crystal & space group & method & hole eff. mass (ab plane) [m0] \\
\hline
NH₆InAs₂O₆ & P6₃mc & ML-r2SCAN+rVV10 & 4.1 \\
V₂Li₁₄O₃N₆ & P-3 & ML-r2SCAN meta-GGA & 3.09 \\
CrAl₃Mg₂Se₈ & R-3m & ML-r2SCAN meta-GGA & 1.30 \\
HfRb₂As₂S₆ & P-3 & ML-r2SCAN+rVV10 & 1.25 \\
copper strontium tin selenide (SrCu₂SnSe₄) & P3₁21 & ML-r2SCAN meta-GGA & 0.88 \\
Hf₅K₄O₁₂ & P-3m1 & ML-r2SCAN meta-GGA & 1.24 \\
Cs2ThH2Br7F & I4mm & ML-r2SCAN+rVV10 & 1.32 \\
NiOHF & R3m & ML-r2SCAN+U+rVV10 & 2.65 \\